Learned estimates of DFT results for known or invented materials (not calculations):

formula & symmetry & system & theory & remark & result \\
\hline
ordered In0.75Al0.25N & Cm & H in an interstitial position & ML-HSE06 & further charges may be stable & (+/0) charge transition level above the VBM 1.39 eV \\
Ia-3 Lu2O3(100) on P21/c TaON(100) & - & - & ML-r2SCAN+rVV10 with HSE06 band edges & - & Ev(film) - Ev(substrate) -0.05 eV \\
TiMoSi & Pnma & - & ML-r2SCAN+rVV10 & - & bulk modulus 201 GPa \\
Th2ZrSc3N4 & P-3m1 & - & ML-r²SCAN & - & estimated band gap Eg 0.00 eV \\
Tl3Sr2PaS6 (20-3) surface & C2/m & - & an ML model of the study of adsorption in HSE06 (starting from r2SCAN's structures) & - & E_ads(O) from HSE06 1.35 eV \\
Ga12OsRu2Au9 & Im-3m & - & ML-r²SCAN & - & estimated band gap Eg 0.00 eV \\
amorphous Ni88Si12 oxide & - & - & ML-r2SCAN+rVV10 & a learned potential made the glass & mass per unit volume 5.14 g/cm^3 \\
LaYAgZn & F-43m & - & ML-r²SCAN & - & E_f -0.31 eV atom⁻¹ \\
V3SnB & Pm-3m & one vanadium and one tin atom with their lattice sites swapped, charge: 0 & ML-r²SCAN & - & swap energy ΔE_swap for two nearby atoms 3.39 eV \\
tetragonal Hf2Si(101)/orthorhombic TiSi(001) & - & - & ML-r2SCAN+rVV10 & this method failed a lab check & ideal work of separation 3.24 J/m² \\
HfTiW4Au2 & Pmma & W and Au on each other's sites, charge: 0 & ML-r²SCAN & - & swap energy ΔE_swap for two nearby atoms 1.21 eV \\
InAs/In0.9375Al0.0625As0.5625Sb0.4375 interface, coherently strained to (001)-oriented InP & - & - & ML-HSE06+SOC & this method failed a lab check & Ec(second layer) - Ec(first layer) 0.35 eV \\
crystalline Tc electrode on a-HfSiO4 & - & - & ML-r²SCAN & a learned potential made the glass & unrelaxed work of adhesion 1.43 J/m² \\
BAlO3 & R3m & - & ML-r²SCAN & - & high-frequency dielectric constant 2.91 \\
Mn3Po2Te & Pmmn & - & ML-r2SCAN+rVV10 & - & bulk modulus 21.3 GPa \\
InPrS3 & Cmc21 & - & ML-r2SCAN+rVV10 & - & conduction-band effective mass 0.57 m0 \\
monolayer MoSe2 on VTe2 & - & - & ML-r2SCAN+rVV10 & - & rigid work of separation 0.30 J/m² \\
Rb2Mg2BiAs & P4mm & - & ML-r2SCAN+rVV10 & - & hole mass 0.57 m0 \\
KSr4N5 & R-3m & - & ML-r²SCAN & - & estimated band gap Eg 0.00 eV \\
Bi2ZnPtWO9 & Cm & - & ML-r2SCAN+rVV10 & - & bulk modulus 109 GPa \\
Ba6Ga12Ni2Ir9Pd & Cm & - & ML-r²SCAN & - & Drude plasma frequency 2.49 eV \\
LiCsGa2Br8 & R-3 & - & ML-r2SCAN+rVV10 & - & conduction-band effective mass 0.49 m0 \\
Pt2SnS6 & C2/m & Sb dopant on a Sn site, in the growth that favours it most & ML-r2SCAN+rVV10 with HSE06 band edges & further charges may be stable & E_form (EF at midgap) 0.06 eV \\
ZrCr2/InP(110) & - & - & ML-r²SCAN & - & γ_int -0.45 J/m² \\